# Output of a DFT surrogate (not simulated directly)

ordered Mg₀.₂₅Zn₀.₇₅Cu₃ (#3)
functional: ML-r2SCAN
stiffness coefficient c44: 55.7 GPa

Zr₂CrW₃ (#166)
functional: ML-r2SCAN
stiffness coefficient c44: 82.4 GPa

Ni₂N₄P₃ (#38)
functional: ML-r2SCAN
stiffness coefficient c44: 62.2 GPa

NaAlV₂O₇ (#14)
functional: ML-r2SCAN
stiffness coefficient c44: 49.5 GPa

Ti₂MnCoPd₂Ga₂ (#115)
functional: ML-r2SCAN
stiffness coefficient c44: 96.8 GPa

C₁₄H₁₈NiN₁₂O₈ (#2)
functional: ML-r2SCAN+rVV10
stiffness coefficient c44: 9.5 GPa

Ti₄CrCo₃ (#123)
functional: ML-r2SCAN
stiffness coefficient c44: 77.5 GPa

La2SnSi2 (Cmmm)
functional: ML-r2SCAN
stiffness coefficient c44: 38.8 GPa

Mg2Pt3Au (R-3m)
functional: ML-r2SCAN
stiffness coefficient c44: 42.3 GPa

CaMgB2Al (I-4m2)
functional: ML-r2SCAN
stiffness coefficient c44: 78.8 GPa

YFeN2 (P3121)
functional: ML-r2SCAN
stiffness coefficient c44: 74.4 GPa

Y4Bi3SbAu4O4 (P63mc)
functional: ML-r2SCAN
stiffness coefficient c44: 22.1 GPa

Ba₃CaC₂F (#123)
functional: ML-r2SCAN
stiffness coefficient c44: 9.2 GPa

Co₃Ni₄Rh₂ (#12)
functional: ML-r2SCAN
stiffness coefficient c44: 132.6 GPa

Ti₄SiN₂ (#63)
functional: ML-r2SCAN
stiffness coefficient c44: 113.1 GPa

ordered SnAuSb₀.₅As₀.₅ (#2)
functional: ML-r2SCAN
stiffness coefficient c44: 26.7 GPa

RuTa₃S₈ (#44)
functional: ML-r2SCAN+rVV10
stiffness coefficient c44: 12.1 GPa

Y₂Ta₂Ge₄RuRh (#119)
functional: ML-r2SCAN
stiffness coefficient c44: 56.4 GPa

AgPtVN6 (P42nm)
functional: ML-r2SCAN+U
stiffness coefficient c44: 38.7 GPa

C₃₂H₃₂N₂ (#7)
functional: ML-r2SCAN+rVV10
stiffness coefficient c44: 4.5 GPa

Hf₂ScZrN₄ (#10)
functional: ML-r2SCAN
stiffness coefficient c44: 193.2 GPa

SrMn(SO4)2 (R-3)
functional: ML-r2SCAN+U
stiffness coefficient c44: 36.9 GPa

K₃SmV₂O₈ (#164)
functional: ML-r2SCAN
stiffness coefficient c44: 18.6 GPa

FeGe6Ir3Pd2 (Pmn21)
functional: ML-r2SCAN
stiffness coefficient c44: 76.1 GPa